{"formula": "MnPd14Au", "sg": "Cmc21", "xc": "ML-r²SCAN", "interband ε2 at 1 eV": 42}
{"formula": "hexagonal Y3Ag8Sn5Ge2Rh9", "sg": "P-62m", "xc": "ML-r²SCAN", "interband ε2 at 1 eV": 34}
{"formula": "hexagonal Ru5Ge3", "sg": "P6_3/mcm", "xc": "ML-r²SCAN", "interband ε2 at 1 eV": 38}
{"formula": "tetragonal IrPd3Zn4", "sg": "P4/mmm", "xc": "ML-r²SCAN", "interband ε2 at 1 eV": 26}
{"formula": "Ti3Cu4Ga", "sg": "Im-3m", "xc": "ML-r²SCAN", "interband ε2 at 1 eV": 30}
{"formula": "trigonal Ti3OGdSn", "sg": "P-3m1", "xc": "ML-r²SCAN", "interband ε2 at 1 eV": 34}
{"formula": "Pd6Cu5Si", "sg": "Immm", "xc": "ML-r²SCAN", "interband ε2 at 1 eV": 35}
{"formula": "monoclinic Y2RhZn", "sg": "P2_1/m", "xc": "ML-r²SCAN", "interband ε2 at 1 eV": 39}
{"formula": "Ti4GeSiN2", "sg": "P-6m2", "xc": "ML-r²SCAN", "interband ε2 at 1 eV": 34}
{"formula": "tetragonal La3Mn2Si2N3", "sg": "I4/mmm", "xc": "ML-r²SCAN", "interband ε2 at 1 eV": 10}
{"formula": "tetragonal Zr3Ru4Ga", "sg": "P-4", "xc": "ML-r²SCAN", "interband ε2 at 1 eV": 20}
{"formula": "NbS", "sg": "P4mm", "xc": "ML-r²SCAN", "interband ε2 at 1 eV": 22}
{"formula": "orthorhombic Cu2Ag4SnPt15", "sg": "Imma", "xc": "ML-r²SCAN", "interband ε2 at 1 eV": 54}
{"formula": "tetragonal Ta3Ru5Si2", "sg": "P4/mbm", "xc": "ML-r²SCAN", "interband ε2 at 1 eV": 17}
{"formula": "tetragonal Sr2SnSb4", "sg": "P-4m2", "xc": "ML-r2SCAN+rVV10", "interband ε2 at 1 eV": 9}
{"formula": "tetragonal HfZr5C6", "sg": "P-4m2", "xc": "ML-r²SCAN", "interband ε2 at 1 eV": 26}
{"formula": "Nb3W", "sg": "P2/m", "xc": "ML-r²SCAN", "interband ε2 at 1 eV": 18}
{"formula": "cubic BaRh4As12", "sg": "Im-3", "xc": "ML-r²SCAN", "interband ε2 at 1 eV": 11}
{"formula": "orthorhombic Zn7GaGe2", "sg": "Cmmm", "xc": "ML-r²SCAN", "interband ε2 at 1 eV": 46}
{"formula": "monoclinic HfAg4In5", "sg": "C2/m", "xc": "ML-r²SCAN", "interband ε2 at 1 eV": 54}
{"formula": "orthorhombic Y5Bi4Te4As2", "sg": "C222", "xc": "ML-r2SCAN+rVV10", "interband ε2 at 1 eV": 8}
{"formula": "orthorhombic Pd6In5Al", "sg": "Cmmm", "xc": "ML-r²SCAN", "interband ε2 at 1 eV": 4.3}
{"formula": "rhombohedral Mg2Au2C15", "sg": "R-3m", "xc": "ML-r²SCAN", "interband ε2 at 1 eV": 9}
{"formula": "Ca2V2Hf", "sg": "Fdd2", "xc": "ML-r²SCAN", "interband ε2 at 1 eV": 34}
{"formula": "cubic Sc2RuSn", "sg": "Fm-3m", "xc": "ML-r²SCAN", "interband ε2 at 1 eV": 33}
{"formula": "tetragonal Sr2Ag3AlSn4", "sg": "P-4m2", "xc": "ML-r²SCAN", "interband ε2 at 1 eV": 14}
{"formula": "tetragonal ordered Ni3Ge0.75Si0.25", "sg": "I-4m2", "xc": "ML-r²SCAN", "interband ε2 at 1 eV": 56}
{"formula": "Sc4ZnSn", "sg": "C2/m", "xc": "ML-r²SCAN", "interband ε2 at 1 eV": 28}
{"formula": "A15 Ta3Pt", "xc": "ML-r²SCAN", "interband ε2 at 1 eV": 45}
{"formula": "orthorhombic In6HfSn5", "sg": "Immm", "xc": "ML-r²SCAN", "interband ε2 at 1 eV": 80}
{"formula": "PrNiGa", "sg": "Pnma", "xc": "ML-r²SCAN", "interband ε2 at 1 eV": 40}
{"formula": "rhombohedral CaPd2Al", "sg": "R-3m", "xc": "ML-r²SCAN", "interband ε2 at 1 eV": 11}